A machine-learned model estimated all of the following values to approximate the stated functional; they are not calculations or measurements. Some random noise has been added.

The entry for interstitial Zn paired with substitutional P on the As site at nearest-neighbour distance in GaAs records the ML-HSE06 pair binding strength (energy by which the neutral pair lies below its separate neutral constituents) as 0.5 eV.
When the Co-on-Si substitution and an interstitial Pd atom on neighbouring sites in Si is treated with ML-HSE06, the association energy (energy released on pairing, with all species neutral) is 1.38 eV.
System: SiGe (F-43m) containing the B interstitial and one F atom in an interstitial position as nearest neighbours (remark: all defects neutral); functional: ML-HSE06; defect-pair binding energy: 1.73 eV.
Estimated relaxed separation work for a film of Ir(111) on Na2O(111) (antifluorite structure) with 1.9e14 Ti atoms per square centimetre at the interface (remark: not checked against measurements) (ML-r2SCAN): 1.2 J/m2.
Density functional theory with ML-r2SCAN puts the interface segregation energy for a single Si atom replacing Ge sitting between the NiB (relaxed from COD 9008947) film and the Ge(110) surface (remark: an idealized interface) at about -0.4 eV.
The pair binding strength (energy by which the neutral pair lies below its separate neutral constituents) that ML-HSE06 assigns to zinc-blende ZnSe containing Re at a site normally held by Zn and the V_Se defect as nearest neighbours is 0.62 eV.
Next is the first-neighbour pair formed by Ru on a host lattice site and an interstitial Sc atom in silicon, where ML-HSE06 puts the pairing energy (isolated neutral defects minus neutral pair, positive if bound) at 1.8 eV.
Turning to the first-neighbour pair formed by N on the P sublattice and substitutional F on the P site in zinc-blende GaP, the ML-HSE06 pairing energy (isolated neutral defects minus neutral pair, positive if bound) amounts to 1.0 eV.
Note that the ML-HSE06 neutral-pair binding energy (positive when the pair is more stable than its separate neutral parts) for the first-neighbour pair formed by the Mn_i defect and Cr on the Si sublattice in SiGe, ordered as zinc blende (the real alloy is random) is 2.5 eV.
For the Co_i defect at the boundary between Si(001) and a film of NbB (remark: an idealized interface), ML-r2SCAN gives the segregation energy as about -2.7 eV.
The ML-HSE06 prediction for the neutral-pair binding energy (positive when the pair is more stable than its separate neutral parts) of Bi occupying one Ge site in the first coordination shell of a single Li interstitial in Ge is 0.4 eV.
The ML-r2SCAN functional places the film-substrate work of separation (including relaxation, with the impurity remaining on the surface where it is more stable) for an overlayer of CoAl(110) on rock salt-type MgO(001) with O at 3.8 atoms per nm² at the buried interface (remark: not checked against measurements) at 0.9 J/m².
The predicted pair stabilization energy (energy saved by combining two neutral defects into a neutral complex) for ZrO2 with one P atom in place of a host O atom sitting right next to an extra Co atom between lattice sites, using ML-HSE06, is about 3.28 eV.
Here the relaxed work of separation (cost per unit area of detaching the film, with the impurity on the more favourable face) for ZrSi2(001) (C49 structure) coated with In(101), with 1.27 ML of Cl at the boundary (remark: this method has passed no lab check, and failed one on pairs that react) is given by ML-r2SCAN+rVV10 as 0.8 J/m².
[ML-r2SCAN] The segregation energy (negative when the best interface site is more stable than a site inside the semiconductor) for W at an interstitial site at the interface of Si(110) with an overlayer of Os (remark: an idealized interface) is -2.61 eV.
